Crystal	Theory	Electron barrier [eV]
CuZn(110)/MgO(001) (rock salt type) interface	ML-r2SCAN+rVV10 with HSE06 band edges	3.98
Cu(111)/Si₃N₄(101̄0) (α-silicon nitride structure) interface	ML-r2SCAN+rVV10 with HSE06 band edges	4.12
Ir(001) on Si3N4(10−10) (β-silicon nitride structure)	ML-r2SCAN+rVV10 with HSE06 band edges	3.82
Au(001)/YVO₄(110) (zircon type) interface	ML-r2SCAN+rVV10 with HSE06 band edges	0.61
Pt(001)/LiGaO₂(100) (β-NaFeO2 type) interface	ML-r2SCAN+rVV10 with HSE06 band edges	2.23
Ce(111)/Ta₂O₅(100) (B-type pentoxide type) interface	ML-r2SCAN+rVV10 with HSE06 band edges	0.62
Pb(001)/LaAlO₃(101̄0) (rhombohedral perovskite type) interface	ML-r2SCAN+rVV10 with HSE06 band edges	1.63
Zn(0001)/Al₂SiO₅(001) (andalusite type) interface	ML-r2SCAN+rVV10 with HSE06 band edges	3.22
Mg(0001)/SnO₂(101) (rutile type) interface	ML-r2SCAN+rVV10 with HSE06 band edges	-0.50
Sb(0001)/Zr-terminated CaZrO₃(010) (orthorhombic perovskite type) interface	ML-r2SCAN+rVV10 with HSE06 band edges	3.02
Pb(111)/ZnTiO₃(0001) (ilmenite type) interface	ML-r2SCAN+rVV10 with HSE06 band edges	1.83
Sn(100) on WO3(001) (monoclinic tungsten trioxide structure)	ML-r2SCAN+rVV10 with HSE06 band edges	0.21
TiAl(101)/MgSiN₂(010) (β-NaFeO2 type) interface	ML-r2SCAN+rVV10 with HSE06 band edges	2.49
Mg(0001)/Sc₂O₃(110) (bixbyite type) interface	ML-r2SCAN+rVV10 with HSE06 band edges	1.36
Sb(0001)/TiO₂(101) (rutile structure) interface	ML-r2SCAN+rVV10 with HSE06 band edges	0.53
Cu3Au(111) on BeAl2O4(101) (olivine structure)	ML-r2SCAN+rVV10 with HSE06 band edges	4.81
Al(001)/LaAlO₃(112̄0) (rhombohedral perovskite type) interface	ML-r2SCAN+rVV10 with HSE06 band edges	1.05
Pd(111) on C(001) (diamond structure)	ML-r2SCAN+rVV10 with HSE06 band edges	4.44
Pd(111)/Li₂O(110) (antifluorite type) interface	ML-r2SCAN+rVV10 with HSE06 band edges	4.14
CuZn(110) on CaWO4(112) (scheelite structure)	ML-r2SCAN+rVV10 with HSE06 band edges	1.34
Sn(100)/Ga₂O₃(010) (β-gallia structure) interface	ML-r2SCAN+rVV10 with HSE06 band edges	0.98
Ni(001)/Al₂SiO₅(001) (andalusite type) interface	ML-r2SCAN+rVV10 with HSE06 band edges	3.58
Cu(001)/Sr-terminated SrZrO₃(010) (orthorhombic perovskite type) interface	ML-r2SCAN+rVV10 with HSE06 band edges	1.88
Al(111)/Sr-terminated SrSnO₃(010) (orthorhombic perovskite type) interface	ML-r2SCAN+rVV10 with HSE06 band edges	-0.21
Hf(0001)/TiO₂(101) (rutile structure) interface	ML-r2SCAN+rVV10 with HSE06 band edges	0.33
K(110)/Y₂SiO₅(001) (X2 oxyorthosilicate type) interface	ML-r2SCAN+rVV10 with HSE06 band edges	1.94
Ni(111)/Sc₂Si₂O₇(111) (thortveitite type) interface	ML-r2SCAN+rVV10 with HSE06 band edges	2.29
Ni(001)/TiO2-terminated BaTiO₃(001) (cubic perovskite type) interface	ML-r2SCAN+rVV10 with HSE06 band edges	0.14
Cd(0001)/CdF₂(111) (fluorite type) interface	ML-r2SCAN+rVV10 with HSE06 band edges	0.19
Au(001) on AlN(11−20) (wurtzite structure)	ML-r2SCAN+rVV10 with HSE06 band edges	3.32
Ir(111) on Ta2O5(111) (B-type pentoxide structure)	ML-r2SCAN+rVV10 with HSE06 band edges	1.57
Ag(001) on K-ended KMgF3(001) (cubic perovskite structure)	ML-r2SCAN+rVV10 with HSE06 band edges	5.30